NbV3Re4Si6Ge4 [P23]
functional: ML-r2SCAN
incompressibility: 217 GPa

Ba0.5Pb0.5Ti0.75Ge0.25O3/AgSbO3 interface on SrZr0.5Ti0.5O3(001)
functional: an ML model of a dielectric-dependent hybrid + SOC
remark: this method failed a lab check
valence-band offset (Ba0.5Pb0.5Ti0.75Ge0.25O3 minus AgSbO3): 0.09 eV

amorphous Ga33Hf32In29Zn6 oxide
functional: ML-r2SCAN+rVV10
remark: a learned potential made the glass
per-atom formation energy: -2.52 eV atom⁻¹

K5IrO6 [Pm-3m], Mg on Ir's site, in the growth that favours it most
functional: ML-r2SCAN with HSE06 band edges
remark: further charges may be stable
defect formation energy at mid-gap: 2.47 eV

InAlAs2 channel with an a-Ti0.6Hf0.4O1.22N0.52 dielectric
functional: ML-r2SCAN with hybrid band edges
remark: a learned potential made the glass; this method failed a lab check
conduction band offset (Ti0.6Hf0.4O1.22N0.52 relative to InAlAs2): 0.36 eV

In0.4375Al0.5Ga0.0625Sb/Al0.6875Ga0.3125Sb interface on InAs(001)
functional: ML-HSE06 + SOC
remark: this method failed a lab check
valence-band offset (In0.4375Al0.5Ga0.0625Sb minus Al0.6875Ga0.3125Sb): 0.21 eV

C4H4Br2O2 [Pbca, #61]
functional: ML-r2SCAN+rVV10
enthalpy of formation: -0.31 eV atom⁻¹

RbPbPS4 [P21/m]
functional: ML-r2SCAN+rVV10
me*: 0.68 m0

AlGaAs2(001) contacted by RuB2
functional: ML-r2SCAN with HSE06 band edges
remark: this method failed a lab check
electron barrier height: 0.87 eV

Nd2CoNiMoO8 [P1, #1]
functional: ML-r2SCAN+U
me*: 6.6 m0

BiCsSe2 [R3m, #160]
functional: ML-r2SCAN+rVV10
remark: without LO-TO splitting
maximum zone-center phonon frequency (no LO-TO splitting): 165 cm^-1

CaAl2PtS3 [C2/c, #15]
functional: ML-r2SCAN+rVV10
incompressibility: 65 GPa

Ge channel with an a-B0.9In0.1O1.5 dielectric
functional: ML-r2SCAN with hybrid band edges
remark: a learned potential made the glass; this method failed a lab check
conduction band offset (B0.9In0.1O1.5 relative to Ge): 3.58 eV

La4C3 [I-43d, #220]
functional: ML-HSE06
predicted E_gap: 0.73 eV

Ni2Ge [P-3m1]
functional: ML-r2SCAN
enthalpy of formation: -0.17 eV atom⁻¹

Sr7BiB7Pd14Rh8 [R-3m, #166]
functional: ML-r2SCAN
predicted E_gap: 0.00 eV

amorphous gallium-germanium-sulfur (9 at.% Ga, 16 at.% Ge and 75 at.% S)
functional: ML-r2SCAN+D3
remark: a learned potential made the glass
ΔE_form: -0.22 eV atom⁻¹

YCuSnS3 [Ama2, #40]
functional: ML-r2SCAN+rVV10
shear elastic modulus: 26.4 GPa

cubic ZnGa2O4(100) on top of monoclinic ZnWO4(110)
functional: ML-r2SCAN+rVV10
remark: this method failed a lab check
interface separation energy: 1.82 J/m^2

monoclinic InTaO4(010) with a cubic K2SnCl6(100) overlayer
functional: ML-r2SCAN+rVV10 with HSE06 band edges
valence-band offset (K2SnCl6 minus InTaO4): -0.38 eV

Nb2VGa (331) [Fm-3m, #225]
functional: ML-r2SCAN
E_surf: 2.19 J/m^2

CrCo3Rh4Pb12O24 [P-1, #2]
functional: ML-r2SCAN+U
shear elastic modulus: 30.4 GPa

La2Cu9O [P6_3/mmc, #194]
functional: ML-r2SCAN
incompressibility: 113 GPa

3C-Ag, dilute Cr solute
functional: ML-r2SCAN
solution energy referenced to the solute's elemental chemical potential: 0.70 eV